Estimated by a model fitted to DFT

compound, space group, system, theory, remark, result
α-quartz SiO2, P3221, Fe on Si's site next to a vacancy of Si, ML-predicted hybrid DFT (HSE06), -, E_b for Fe_Si⁻ + V_Si³⁻ → (Fe_Si-V_Si)⁴⁻ (positive if bound) -0.8 eV
IGZO, "P2/m, #10", "interstitial helium diffusion, ordered crystalline, doubly positive", ML-estimated DFT (r2SCAN), -, migration barrier 1.18 eV
zinc blende gallium phosphide, -, (Cl_P–Cd_Ga) defect complex, ML-predicted hybrid DFT (HSE06), -, E_b for Cd_Ga⁻ + Cl_P⁺ → (Cd_Ga-Cl_P)⁰ (positive if bound) 0.84 eV
2H-tungsten disulfide, "P6_3/mmc, #194", (Cu_i–Si_W) defect complex, estimated hybrid DFT (HSE06), shallow levels aren't counted, charge-state transition level (0/-) referenced to the VBM 0.1 eV
diamond-cubic germanium, "Fd-3m, #227", (Fe_i–As_Ge) defect complex, ML-hybrid DFT (HSE06), shallow levels aren't counted, charge-state transition level (2+/+) under the CBM 0.6 eV
cubic scandium oxide, "Ia-3, #206", (P_Sc–As_O) defect complex, ML-hybrid DFT (HSE06), shallow levels aren't counted, charge-state transition level (-/3-) referenced to the VBM 5.09 eV
zinc selenide, "F-43m, #216", "interstitial platinum diffusion, zinc-blende, singly positive", ML-predicted DFT (r2SCAN), -, migration barrier 0.31 eV
alpha-alumina, -, (O_Al–Ge_Al) defect complex, ML-estimated hybrid DFT (HSE06), -, E_b for Ge_Al⁺ + O_Al⁺ → (Ge_Al-O_Al)²⁺ (positive if bound) 0.16 eV
wurtzite aluminum nitride, -, (Na_Al–Fe_Al) defect complex, estimated hybrid DFT (HSE06), shallow levels aren't counted, charge-state transition level (-/2-) under the CBM 3.69 eV
hexagonal lanthanum oxide, "P-3m1, #164", (F_O–C_La) defect complex, ML-predicted hybrid DFT (HSE06), -, E_b for neutral defects (positive if bound) 2.34 eV
bixbyite indium oxide, -, (Hf_In–As_In) defect complex, ML-hybrid DFT (HSE06), -, E_b for neutral defects (positive if bound) 0.25 eV
4H-silicon carbide, -, (V_C–P_Si) defect complex, surrogate hybrid DFT (HSE06), shallow levels aren't counted, charge-state transition level (0/-) referenced to the VBM 2.29 eV
monoclinic hafnium oxide, -, (Sc_Hf–Cu_Hf) defect complex, ML-hybrid DFT (HSE06), -, E_b for Cu_Hf⁺ + Sc_Hf⁰ → (Cu_Hf-Sc_Hf)⁺ (positive if bound) 0.76 eV
zinc blende gallium arsenide, -, (Cr_i–Nb_Ga) defect complex, ML-hybrid DFT (HSE06), -, E_b for Nb_Ga⁰ + Cr_i⁰ → (Nb_Ga-Cr_i)⁰ (positive if bound) 0.61 eV
carbon, "Fd-3m, #227", "migration of the As_C–V_C pair, diamond-cubic, singly negative", ML-predicted hybrid DFT (HSE06), -, migration barrier 8.45 eV
silicon-I, -, (N_i–O_Si) defect complex, ML-hybrid DFT (HSE06), -, E_b for O_Si⁺ + N_i⁰ → (O_Si-N_i)⁺ (positive if bound) 2.46 eV